Crystal  Symmetry  Case  Functional  Remark  Result
anti-ThCr2Si2-type La2BiO2(101) on top of trigonal PtS2(0001)  -  -  ML-r2SCAN+rVV10  this method failed a lab check  ideal work of separation 0.89 J/m²
amorphous Ba43Hf31Sc26 oxide  -  -  ML-r2SCAN with HSE06's shift  a learned potential made the glass; this method failed a lab check  estimated band gap energy by the Tauc method 5.12 eV
monoclinic Ba10MgNiPb2Pr3  C2, No. 5  -  ML-r2SCAN  -  bulk resistivity at room temperature 209 μΩ·cm
tetragonal AuCu2Pd3Zn2  P4/mmm, No. 123  -  ML-r2SCAN  -  plasma energy ħω_p 6.26 eV
monoclinic Nb3O22S4V  P2, No. 3  -  ML-r2SCAN and r2SCAN+rVV10  -  ε(0) 12.7
triclinic HfLi2MnO8P2  P-1, No. 2  -  ML-r2SCAN  -  hole mass 14.2 m0
cubic BeLu2O4  Fd-3m, No. 227  -  ML-r2SCAN, quasi-harmonic to first order  -  r2SCAN-calculated average linear thermal expansivity at T = 300 K 8.2 10⁻⁶/K
rhombohedral RbDyS2(10-14) on top of orthorhombic NiGe(011)  -  -  ML-r2SCAN+rVV10  this method failed a lab check  ideal work of separation 0.86 J/m²
tetragonal CaF2H3La  P-4m2, No. 115  point defect H_i  ML-HSE06  further charges may be stable  (0/−1) CTL above the VBM 2.36 eV
trigonal Al7Co8  P-3m1, No. 164  Co and Al on each other's sites, charge: 0  ML-r2SCAN  -  formation energy of a pair of neighbouring anti-site defects 1.06 eV
orthorhombic SiSe2(010)/SiRu2O6(100) [C2/c] interface  -  -  ML-r2SCAN+rVV10 with HSE06 band edges  -  VBM of SiSe2 relative to SiRu2O6 0.37 eV
hexagonal CaIn3  P63/mmc, No. 194  In_i diffusion, path: the easiest  ML-r2SCAN on a learned potential's paths  -  activation barrier for hopping 0.05 eV
orthorhombic O4ScSi2  Cmmm, No. 65  -  ML-PBEsol  -  formation energy -2.63 eV atom⁻¹
β-Al1.5In0.25Ga0.25O3/β-(Al0.375Ga0.625)2O3, coherently strained to (010)-oriented β-Al1.5Ga0.5O3  -  -  an ML model of a dielectric-dependent hybrid + spin-orbit coupling  this method failed a lab check  CBM of β-Al0.75Ga1.25O3 relative to β-Al1.5In0.25Ga0.25O3 -0.13 eV
K2MgPt2W2O12  P21/m  neutral O vacancy, O-rich  ML-r2SCAN  -  energy of formation 2.22 eV
monoclinic Cu2Ga3Y2  C2/m, No. 12  (001)-oriented surface  ML-r2SCAN  -  work function Φ 3.85 eV
a-H47Si23Al18O12 (mass density 2.206 g cm⁻³)  -  -  ML-r2SCAN+rVV10  a learned potential made the glass  Young's modulus E 90 GPa
In3TeGe3  P21/m  -  ML-r2SCAN+rVV10  -  plasma energy ħω_p 3.86 eV
V4GeC2As  P-6m2  -  ML-r2SCAN  -  compression modulus 198 GPa
1L-antimonene/NbN(100) interface  -  -  ML-r2SCAN+rVV10  -  unrelaxed interfacial cleavage energy 1.39 J/m²
orthorhombic MgN6Si2Sr4  Fddd, No. 70  at a temperature of 300 K  ML-r2SCAN  -  lattice thermal conductivity κl in the absence of isotopic disorder 3.6 W/(m K)
rhombohedral Br6MnTl2  R-3, No. 148  -  ML-r2SCAN+rVV10  -  hole mass 1.45 m0
β-Al1.25In0.5Ga0.25O3/β-(Al0.625Ga0.375)2O3, coherently strained to (001)-oriented β-Al0.75Ga1.25O3  -  -  an ML model of a dielectric-dependent hybrid + spin-orbit coupling  this method failed a lab check  VBM of β-Al1.25In0.5Ga0.25O3 relative to β-Al1.25Ga0.75O3 0.23 eV
orthorhombic MgB4(100)/orthorhombic PtO2(110) interface  -  -  ML-r2SCAN+rVV10 with HSE06 band edges  -  VBM of MgB4 relative to PtO2 1.67 eV
cubic Mo4PSe8  F-43m, No. 216  -  ML-r2SCAN  without LO-TO splitting  highest phonon wavenumber at q = 0 (without LO–TO splitting) 377 1/cm
monoclinic BCNd2  C2/m, No. 12  (100)-oriented surface  ML-r2SCAN  -  work function Φ 3.12 eV
MnGeTeO6  P312  -  ML-r2SCAN  -  direction-averaged phonon thermal conductivity of the isotopically pure crystal at 300 K from the Boltzmann transport equation with r2SCAN 10.6 W/(m K)
tetragonal As3SeTa8  P4mm, No. 99  -  ML-r2SCAN+rVV10  -  estimated Eg 0.00 eV
GaN/CdZnO (Cd content 6.25%), coherently strained to (10−10)-oriented InN  -  -  ML-HSE06 + spin-orbit coupling  this method failed a lab check  CBM of Cd0.0625Zn0.9375O relative to GaN -0.19 eV
Ti2F  R-3m  -  ML-r2SCAN  -  compression modulus 96 GPa
a-Si0.53Al0.3La0.17O0.706N0.706  -  -  ML-r2SCAN+rVV10  a learned potential made the glass  mass density 3.73 g/cc
SrAl2Ge2O8  C2/c  -  ML-HSE06  -  clamped-ion dielectric permittivity ε(∞) 2.54